ML-r2SCAN+rVV10 predicts that Ag(111) on B-ended YB2(0001) (aluminium diboride structure) (remark: this method failed a lab check) has an interfacial work of separation of 2.92 J/m².

ML-r2SCAN meta-GGA predicts that H in the Pd matrix (T = 650 K) has a grain-boundary segregation free energy ΔG_seg of -0.12 eV.

ML-r2SCAN+D3 predicts that non-crystalline Se51Sb28S21 (remark: a learned potential made the glass) has a formation energy of -0.08 eV atom⁻¹.

ML-r2SCAN meta-GGA gives BaF4 [P2_1/m, No. 11] an ε(0) of 17.1.

an ML model of a dielectric-dependent hybrid+SOC predicts that the junction between β-Ga2O3 and β-In0.5Al1.5O3, coherently strained to (001)-oriented β-Al1.5In0.25Ga0.25O3 (remark: this method failed a lab check) has a valence band lineup (β-Ga2O3 measured from β-Al1.5In0.5O3) of 0.18 eV.

ML-r2SCAN+rVV10 gives Sr2Cr2Ni2Te3S3 [P-31c] a formation energy per atom of -1.05 eV atom⁻¹.

ML-r2SCAN+rVV10 predicts that the (01-11) facet of copper monotelluride (CuTe) [P3m1, No. 156] has a vacuum work function of 5.16 eV.

ML-HSE06 hybrid DFT predicts that Ag2MgGeO4 [Pc] has a predicted band gap of 2.13 eV.

ML-r2SCAN+rVV10 with HSE06 band edges gives the LaB6(111)/Y3GaO6(110) interface (remark: this method failed a lab check) an n-type SBH of 1.63 eV.

ML-r2SCAN+rVV10 with HSE06 band edges gives P42/mnm MoO2(100) on P3m1 CuScS2(11-20) (remark: this method failed a lab check) an n-type SBH of 1.36 eV.

an ML model of a dielectric-dependent hybrid+SOC predicts that the junction between β-Al0.5In0.25Ga1.25O3 and β-Ga0.5Al1.5O3, coherently strained to (010)-oriented β-Al1.25In0.5Ga0.25O3 (remark: this method failed a lab check) has a conduction band lineup (β-Al1.5Ga0.5O3 measured from β-Al0.5In0.25Ga1.25O3) of 1.22 eV.

ML-r2SCAN meta-GGA predicts that the (211) facet of Ca2TiSe4 [Fd-3m, No. 227] has an E_vac − E_VBM of 5.17 eV.

ML-r2SCAN meta-GGA gives Pr6Nd6ClO7F [C2/m, No. 12] a formation energy per atom of -2.42 eV atom⁻¹.

ML-r2SCAN+rVV10 gives Cr(110) deposited on V-terminated A15-structured V3Si(001) (remark: this method failed a lab check) an interfacial work of separation of 4.19 J/m².

ML-r2SCAN meta-GGA predicts that Ba11W4O23 [P1, No. 1] has a formation energy per atom of -2.93 eV atom⁻¹.

ML-r2SCAN meta-GGA gives crystalline Ag3Ta on amorphous ZrO2 (remark: a learned potential made the glass) a work of adhesion Wad for rigid separation of 1.91 J/m².

ML-r2SCAN+rVV10, quasi-harmonic to first order predicts that NbBi2 [Pa-3, No. 205] has a mean linear thermal expansion coefficient at 300 K from r2SCAN of 9.7 10⁻⁶/K.

ML-r2SCAN meta-GGA predicts that BaFeIrAs2 [I-4m2, No. 119] has an intraband plasma frequency of 2.04 eV.

ML-r2SCAN meta-GGA gives non-crystalline P62Si33Zr5 (remark: a learned potential made the glass) a density of 3.25 g/cm^3.

an ML model of a dielectric-dependent hybrid+SOC gives the junction between Ca0.5Sr0.5TiO3 and SrTiO3, coherently strained to (001)-oriented AgNbO3 (remark: this method failed a lab check) a valence band lineup (Sr0.5Ca0.5TiO3 measured from SrTiO3) of -0.09 eV.

ML-r2SCAN+rVV10 predicts that SnO2(100) on a NiBr2(0001) substrate, fit 2 (remark: this method failed a lab check) has an interfacial work of separation of 0.23 J/m².

an ML model of the study of a defect (r2SCAN, against HSE06's band edges) predicts that an interstitial H atom (H_{i}) in Cu2AlBTe4 [I-4, No. 82] (remark: further charges may be stable) has a formation energy of the defect with the Fermi level at mid-gap, under growth conditions that favour it of 1.04 eV.

ML-r2SCAN meta-GGA predicts that the TaC/InP(001) metal-semiconductor junction has a specific interfacial energy of 1.05 J/m².

ML-r2SCAN+rVV10 predicts that C19H13IN2O2 [P2_1, No. 4] has an electron effective mass m* of 7.3 m_0.

ML-r2SCAN+rVV10 gives K(110) deposited on C-terminated antiperovskite-structured Ti3AlC(001) (remark: this method failed a lab check) an interfacial work of separation of 0.87 J/m².

ML-r2SCAN with HSE06 band edges gives a W vacancy defect (Vac_{W}) in Na12Sr2Fe2W3O21 [P-1, No. 2] (remark: further charges may be stable) a (0/1-) charge transition level above the VBM of 1.22 eV.

ML-r2SCAN+rVV10 with HSE06 band edges predicts that the HfSi2(010)/ZnSb2O6(101) interface (remark: this method failed a lab check) has an n-type SBH of -0.49 eV.

ML-r2SCAN with HSE06 band edges predicts that a N dopant on an As site (N_{As}) in orthorhombic arsenic pentoxide (remark: further charges may be stable) has a (0/1-) charge transition level above the VBM of 2.91 eV.

ML-r2SCAN meta-GGA predicts that F in the Ag matrix (T = 700 K) has a grain-boundary segregation free energy ΔG_seg of -0.60 eV.

ML-G0W0 with spin-orbit coupling gives Cs2LiSiO4 [Cmc21] a predicted band gap of 5.09 eV.

ML-r2SCAN meta-GGA gives Ra2ErO3Cl [P4/nmm, No. 129] a rigidity modulus of 33.6 GPa.

ML-r2SCAN+rVV10 on a learned potential's paths predicts that As migration by the interstitial mechanism in LaRhAs [P63/mmc] (path: the easiest) has a migration energy ΔEm of 0.67 eV.